# Approximate values from a learned model for real and hypothetical materials (not simulated directly)

crystal & space group & method & reflectance at 450 nm [%] \\
\hline
La6AuAg5 & Cmmm & ML-r²SCAN & 49.3 \\
Ca5Ag2Sn & C2221 & ML-r²SCAN & 53.1 \\
Sc4Mn2In & R-3m & ML-r²SCAN & 44.0 \\
ZnGa2Te4PdRh2 & P-4m2 & ML-r²SCAN & 42.3 \\
Y4RhPd2Al & R-3m & ML-r²SCAN & 38.1 \\
AgNiAu6 & Fmmm & ML-r²SCAN & 54.8 \\
Sc2Ir2In3 & C2/m & ML-r²SCAN & 47.2 \\
Sr2MgHg4Si3 & Imm2 & ML-r²SCAN & 54.2 \\
NpHf & Pm-3m & ML-r2SCAN+rVV10 & 57.1 \\
Ba6Ag3Sb3Pd11 & Fm-3m & ML-r²SCAN & 42.1 \\
La2Cu3AlGe4 & P-4m2 & ML-r²SCAN & 52.7 \\
CaLa2Sn6Pt3 & P4/mmm & ML-r²SCAN & 49.5 \\
YHfZn4 & P4/mmm & ML-r²SCAN & 47.8 \\
ScTiCu & Fmmm & ML-r²SCAN & 51.9 \\
Hf2CuPt3 & Pmc21 & ML-r²SCAN & 44.6 \\
Ba2Zn4AuAg3 & P-4m2 & ML-r2SCAN+rVV10 & 66.7 \\